{"compound": "Mn2SeS", "space_group": "P-6m2", "system": "(0001) slab", "method": "ML-r2SCAN+rVV10", "ionization potential [eV]": 5.68}
{"compound": "aluminum oxychloride", "space_group": "Cmcm", "system": "(010) slab", "method": "ML-r2SCAN meta-GGA", "ionization potential [eV]": 8.00}
{"compound": "KLuMg6S8", "space_group": "P-3m1", "system": "(10-12) slab", "method": "ML-r2SCAN+rVV10", "ionization potential [eV]": 5.39}
{"compound": "Pr10O10TeS4", "space_group": "P-3m1", "system": "(01-15) slab", "method": "ML-r2SCAN meta-GGA", "remark": "4f levels left out", "ionization potential [eV]": 3.96}